Task: estimate the ML-HSE06 + spin-orbit coupling result for GaAs0.0625P0.8125Sb0.125/InxAl1−xP (x = 0.1875) (substrate: GaSb(001)) (remark: this method failed a lab check).
Answer: hole barrier from the first layer into the second 0.64 eV

Q: What does ML-HSE06 + spin-orbit coupling give for Si/InxGa1−xP (x = 0.5625) (substrate: GaAs(001)) (remark: this method failed a lab check)?
A: The hole barrier from the first layer into the second is 0.28 eV.

Task: estimate the ML-HSE06 + spin-orbit coupling result for AlAs1−xPx (x = 0.6875)/Al0.5Ga0.5As0.6875Sb0.3125 (substrate: GaAs(001)) (remark: this method failed a lab check).
Answer: hole barrier from the first layer into the second -1.07 eV

Task: estimate the ML-HSE06 + spin-orbit coupling result for In0.125Al0.25Ga0.625N/Al0.8125Ga0.1875N on GaN(10−10) (remark: this method failed a lab check).
Answer: hole barrier from the first layer into the second 0.42 eV

Q: What does ML-HSE06 + spin-orbit coupling give for In0.125Ga0.875As0.125P0.875/Al0.375Ga0.625As0.9375Sb0.0625 (substrate: GaAs(001)) (remark: this method failed a lab check)?
A: The hole barrier from the first layer into the second is -0.21 eV.

Task: estimate the ML-HSE06 + spin-orbit coupling result for ZnS0.4375Te0.5625/Al0.25Ga0.75As on GaAs(001) (remark: this method failed a lab check).
Answer: hole barrier from the first layer into the second -0.13 eV

Task: estimate the ML-HSE06 + spin-orbit coupling result for Al0.8125Ga0.1875As0.4375P0.5625/InxGa1−xP (x = 0.3125) (substrate: AlAs0.36P0.64(001)) (remark: this method failed a lab check).
Answer: hole barrier from the first layer into the second -0.27 eV

Q: What does ML-HSE06 + spin-orbit coupling give for AlAs1−xPx (x = 0.375)/GaAs1−xPx (x = 0.1875) (substrate: GaAs(110)) (remark: this method failed a lab check)?
A: The hole barrier from the first layer into the second is -0.65 eV.